{"formula": "Ibam SiS2(010) on I4/mmm Ca4Sb2O(001)", "xc": "ML-r2SCAN+rVV10 with HSE06 band edges", "valence band step from Ca4Sb2O to SiS2 [eV]": -3.3}
{"formula": "defect chalcopyrite zinc aluminum selenide (100)/hexagonal molybdenum diselenide (0001) heterojunction", "xc": "ML-r2SCAN+rVV10 with HSE06 band edges", "valence band step from MoSe2 to ZnAl2Se4 [eV]": -2.1}
{"formula": "Mn2PdAu2", "sg": "C2/m, no. 12", "xc": "ML-DFT (r2SCAN)", "ΔHf [eV/atom]": -0.4}
{"formula": "stack of two Au2S monolayers", "xc": "ML-r2SCAN+rVV10", "remark": "this method failed a lab check", "work of adhesion (Wad) [J m⁻²]": 0.36}
{"formula": "Si3Ge channel with an a-Ti0.7Zn0.3O1.24N0.31 dielectric", "xc": "ML-r2SCAN with hybrid band edges", "remark": "a learned potential made the glass; this method failed a lab check", "conduction band discontinuity (Ti0.7Zn0.3O1.24N0.31 relative to Si3Ge) [eV]": 0.3}
{"formula": "Ho2Co3Si5", "sg": "C2/c", "xc": "ML-DFT (r2SCAN)", "bulk modulus K [GPa]": 155}
{"formula": "La5Ge2V2", "sg": "Pbam", "case": "(201) surface", "xc": "ML-r2SCAN+rVV10", "vacuum work function [eV]": 3.0}
{"formula": "Hf8Ti4O11", "sg": "P1, no. 1", "xc": "ML-hybrid DFT (HSE06)", "estimated bandgap energy [eV]": 0.0}
{"formula": "RaMn2P2O8", "sg": "R-3, no. 148", "case": "(01-15) slab, from the bulk band edges", "xc": "ML-hybrid DFT (HSE06)", "ionization energy [eV]": 6.9}
{"formula": "D8m pentatungsten trisilicide (100)/monoclinic scandium tantalate (010) interface", "xc": "ML-r2SCAN+rVV10", "remark": "this method failed a lab check", "ideal work of separation (W_sep) [J m⁻²]": 1.3}
{"formula": "Y8P3SeS4", "sg": "P-3, no. 147", "xc": "ML-DFT (r2SCAN)", "ΔHf [eV/atom]": -2.1}
{"formula": "magnesium in silver at 650 K", "xc": "ML-DFT (r2SCAN)", "free energy change per solute atom on segregation from the bulk to grain boundaries [eV]": -0.1}
{"formula": "film of BeAu on cadmium telluride (110)", "xc": "ML-DFT (r2SCAN)", "interfacial energy γ [J m⁻²]": 0.7}
{"formula": "ZrNiIrSn", "sg": "F-43m, no. 216", "case": "(210) slab", "xc": "ML-DFT (r2SCAN)", "vacuum work function [eV]": 4.1}
{"formula": "amorphous Sb89Al11 oxide", "xc": "ML-DFT (r2SCAN)", "remark": "a learned potential made the glass", "estimated energy gap including band tails [eV]": 2.4}
{"formula": "non-crystalline Ag–W–Te–Se (26 at.% Ag, 16 at.% W, 25 at.% Te and 33 at.% Se)", "xc": "ML-r2SCAN+rVV10", "remark": "a learned potential made the glass", "material density [g/cm3]": 7.3}
{"formula": "film of Au5Sn on SiGe (001)", "xc": "ML-r2SCAN with HSE06 band edges", "remark": "this method failed a lab check", "ΦBn [eV]": 0.8}
{"formula": "rhombohedral potassium lanthanum sulfide (10-11)/rhombohedral rhodium trifluoride (10-14) heterojunction", "xc": "ML-r2SCAN+rVV10 with HSE06 band edges", "valence band step from RhF3 to KLaS2 [eV]": 0.6}
{"formula": "cubic ScPt (111)/cubic titanium carbide (100) interface", "xc": "ML-r2SCAN+rVV10", "remark": "this method failed a lab check", "ideal work of separation (W_sep) [J m⁻²]": 2.6}
{"formula": "In7Cu2Ir3Pd3W", "sg": "C2/m, no. 12", "xc": "ML-DFT (r2SCAN)", "ΔHf [eV/atom]": -0.2}
{"formula": "non-crystalline Mg0.55Al0.31Si0.14Ox", "xc": "ML-DFT (r2SCAN)", "remark": "a learned potential made the glass", "energy of formation [eV/atom]": -3.0}
{"formula": "Sr10Ir3Os2N5", "sg": "P4/mmm, no. 123", "xc": "ML-DFT (r2SCAN)", "ΔHf [eV/atom]": -0.6}
{"formula": "Bi3Ti in contact with a-Al2O3", "xc": "ML-DFT (r2SCAN)", "remark": "a learned potential made the glass", "ideal work of separation with unrelaxed surfaces [J m⁻²]": 0.3}
{"formula": "Ca2SnGeN4", "sg": "Pmn21", "case": "neutral Ca vacancy, Ca-rich", "xc": "ML-DFT (r2SCAN)", "E_f [eV]": 5.8}
{"formula": "ordered K2Hf0.4Zr0.6Se2S", "sg": "P-31c, no. 163", "xc": "ML-r2SCAN+rVV10", "electron effective mass [m0]": 1.0}
{"formula": "BaPdZn", "sg": "P-6m2, no. 187", "xc": "ML-r2SCAN, quasi-harmonic to first order", "mean linear thermal expansion coefficient at 300 K from r2SCAN [10⁻⁶/K]": 16}
{"formula": "non-crystalline Zr0.48Ta0.46Y0.06Ox", "xc": "ML-r2SCAN+rVV10", "remark": "a learned potential made the glass", "formation energy E_f [eV/atom]": -3.4}
{"formula": "NiZnO2", "sg": "Pna2_1, no. 33", "xc": "ML-DFT (r2SCAN)", "r2SCAN electronic dielectric constant": 5.0}
{"formula": "largely disordered NbZn on amorphous Al2O3 with 2 O/nm² between them", "xc": "ML-DFT (r2SCAN)", "remark": "a learned potential made the glass; this method failed a lab check", "effective work function [eV]": 4.1}
{"formula": "Sc4AgZnAl2", "sg": "R-3m, no. 166", "xc": "ML-DFT (r2SCAN)", "ΔHf [eV/atom]": -0.4}
{"formula": "lanthanum indate–calcium zirconate heterointerface grown on PrScO3(001)", "xc": "an ML model of a dielectric-dependent hybrid + spin-orbit coupling", "remark": "this method failed a lab check", "valence band step from CaZrO3 to LaInO3 [eV]": 0.7}
{"formula": "MgAl4O7", "sg": "C2/c, no. 15", "case": "(100) slab, from the bulk band edges", "xc": "ML-hybrid DFT (HSE06)", "ionization energy [eV]": 8.6}